Approximate values from a learned model (not simulated directly):

| crystal | functional | valence offset (film less substrate) [eV] |
|---|---|---|
| I-42m Cu2HgSiTe4(110) on Fm-3m NaCl(100) | ML-r2SCAN+rVV10 with HSE06 band edges | 3.15 |
| ilmenite-type CaSnO3(0001) on a cubic BaSnO3(100) substrate | ML-r2SCAN+rVV10 with HSE06 band edges | -0.89 |
| hexagonal MoS2(0001) on a tetragonal ZrO2(101) substrate | ML-r2SCAN+rVV10 with HSE06 band edges | 2.46 |
| orthorhombic SiSe2(110) on a cubic CaTe(100) substrate | ML-r2SCAN+rVV10 with HSE06 band edges | -1.82 |
| rock-salt NaI(110) on a chalcopyrite CuAlTe2(001) substrate, coincidence cell 3 | ML-r2SCAN+rVV10 with HSE06 band edges | -0.69 |
| Pmc21 AlGaN2(010) [wurtzite (10-10)] on Pnma MoO3(100) | ML-r2SCAN+rVV10 with HSE06 band edges | 1.91 |
| trigonal CaMg2Bi2(10-11) on a hexagonal Sc2O2S(0001) substrate | ML-r2SCAN+rVV10 with HSE06 band edges | 3.00 |
| rhombohedral Ba3Nb2O8(01-12) on a cubic BeS(100) substrate | ML-r2SCAN+rVV10 with HSE06 band edges | -2.37 |
| orthorhombic Ca3SiO(100) on a tetragonal AlInAs2(100) [zincblende (110)] substrate | ML-r2SCAN+rVV10 with HSE06 band edges | 0.86 |
| rhombohedral CaCN2(01-12) on a tetragonal LaCuOSe(102) substrate | ML-r2SCAN+rVV10 with HSE06 band edges | -1.62 |
| cubic InAs(110) on a tetragonal BaO2(001) substrate | ML-r2SCAN+rVV10 with HSE06 band edges | 1.24 |
| P63/mmc InGaO3(10-12) on R3m KBrO3(11-20) | ML-r2SCAN+rVV10 with HSE06 band edges | -0.12 |
| orthorhombic LaGaO3(100) on a rhombohedral Sb2Te3(0001) substrate | ML-r2SCAN+rVV10 with HSE06 band edges | -2.64 |
| tetragonal BaTiO3(100) on a monoclinic Ga2O3(100) substrate, coincidence cell 2 | ML-r2SCAN+rVV10 with HSE06 band edges | 0.53 |
| trigonal GeO2(10-10) on a rhombohedral CaPtF6(01-12) substrate | ML-r2SCAN+rVV10 with HSE06 band edges | -0.46 |
| cubic SrSe(100) on a hexagonal BaAgSb(0001) substrate | ML-r2SCAN+rVV10 with HSE06 band edges | -3.22 |
| F-43m YNiSb(110) on R-3m RbLaO2(10-14) | ML-r2SCAN+rVV10 with HSE06 band edges | 3.37 |
| Pnma Sb2S3(100) on I-42d AgGaTe2(110) | ML-r2SCAN+rVV10 with HSE06 band edges | -1.05 |
| Pm-3m CsCl(110) on P42/mnm FeGa3(001) | ML-r2SCAN+rVV10 with HSE06 band edges | -3.60 |
| orthorhombic BaCeO3(010) on a rhombohedral BaNiF6(10-10) substrate | ML-r2SCAN+rVV10 with HSE06 band edges | 2.85 |
| F-43m BAs(110) on Fd-3m La2Zr2O7(110) | ML-r2SCAN+rVV10 with HSE06 band edges | 3.01 |
| c-BN(110) on a rhombohedral TlBiTe2(10-14) substrate | ML-r2SCAN+rVV10 with HSE06 band edges | -2.90 |
| tetragonal LaCuOS(102) on a hexagonal AlN(11-20) substrate | ML-r2SCAN+rVV10 with HSE06 band edges | 1.50 |
| Fm-3m BaO(100) on P-4m2 Ga2AsP(100) [zincblende (110)] | ML-r2SCAN+rVV10 with HSE06 band edges | -1.41 |